formula; symmetry; theory; Poisson ratio (ν)
ScZn11Al; C2/m, #12; ML-r2SCAN; 0.245
Sr4Cu12Al; Im-3m; ML-r2SCAN; 0.342
Ba2Ag2Mg; Immm, #71; ML-r2SCAN; 0.321
Y2MgAu4Zn3; P-4m2, #115; ML-r2SCAN; 0.413
Y2PtPdAl4; Amm2, #38; ML-r2SCAN; 0.259
Ca2Hg2P3; C2/m, #12; ML-r2SCAN; 0.272
Au2Ir4CuSb3; P-4m2; ML-r2SCAN; 0.399
Ra3YFe2O9; P-3m1, #164; ML-r²SCAN+U; 0.266